Estimates, from a fitted model

# ML-estimated bulk modulus [GPa]; ML-estimated room-temperature thermal conductivity [W m⁻¹ K⁻¹]; ML-estimated formation enthalpy [eV per atom]; ML-estimated Young modulus [gigapascals]
RbLaFe₄As₄ (rubidium lanthanum iron arsenide) 61 2.3 -0.55 92
BaMg2In2N4 100 3.9 -0.59 149
VRh₂Si (vanadium rhodium silicide) 230 9 -0.64 262
Ni₀.₉₆Cd₀.₀₄Re₂O₈ (nickel cadmium rhenium oxide) 35 3.0 -1.58 55
HfO₀.₀₉₄N₀.₈₄₆ (Fm3̄m) 260 28 -1.97 367
BaTe₄Bi₂ 33 0.78 -0.66 45.7
Mg-Zn-Rh compound MgZn₁.₇Rh₀.₃ 78 37 -0.26 108
Mg₂P (magnesium phosphide) 55 12 -0.59 87
Sm-Co-Sn compound SmCoSn 90 2.3 -0.55 109
Lu-Co-Pd compound LuCo₃Pd₄ 160 38 -0.32 162
Mo₄.₉₈Pd₀.₀₂SiB₂ 280 25 -0.42 385
Zr₀.₀₂Hf₁.₉₈CoOs₅B₂ 320 14 -0.51 383
S₂.₇Se₀.₃N₂O₁₄ 14 2.3 -0.80 22.7
Tl₆Bi₄Te₄S₅ 34 0.53 -0.33 43.7
Fe0.9Mg1.1SiO4 140 3.5 -2.77 172
HgGd₂Se₄ (mercury gadolinium selenide) 60 1.1 -1.56 53